# Properties predicted by machine learning (not first-principles results)

According to ML-HSE06, Ho2CrO2S4 (space group P21/c) (remark: 4f levels left out) has a predicted band gap of 0.93 eV.